Nb₃Sn on a H-terminated diamond(111) substrate; ML-r²SCAN with HSE06 band edges (remark: this method failed a lab check); electron injection barrier 4.87 eV
AuPb₂ on a GaAs(100) substrate; ML-r²SCAN with HSE06 band edges (remark: this method failed a lab check); electron injection barrier 0.84 eV